Surrogate-model predictions

ML-estimated r²SCAN+rVV10 predicts that a film of Mg4Nb2O9(0001) on BaCO3(100) has an ideal work of separation (W_sep) of 0.9 J/m².
ML-estimated r²SCAN+rVV10 gives a film of TiIr3(110) on TiSi2(021) (Cmcm) an ideal work of separation (W_sep) of 5.3 J/m².
ML-estimated r²SCAN+rVV10 gives the interface between In(101) and ZrSi(210) (remark: this method has passed no lab check, and failed one on pairs that react) a separation work of 1.7 J/m².
ML-estimated r²SCAN+rVV10 gives a film of SrNbO3(010) on Ir2P(110) an ideal work of separation (W_sep) of 2.5 J/m².
ML-estimated r²SCAN+rVV10 gives a film of TaC(100) on Fe2B(001) an ideal work of separation (W_sep) of 3.7 J/m².
ML-estimated r²SCAN+rVV10 gives Pm-3m HoHg(100) on R-3m Sb2Te2Se(0001) (remark: this method failed a lab check: work of separation) an ideal work of separation (W_sep) of 2.3 J/m².
ML-estimated r²SCAN+rVV10 gives the interface between Os(0001) and AlN(10−10) (remark: this method failed its lab check) a separation work of 3 J/m².
ML-estimated r²SCAN+rVV10 predicts that a film of ScS(100) on Sr2ZnN2(001) (remark: this method failed a lab check: work of separation) has an ideal work of separation (W_sep) of 2.2 J/m².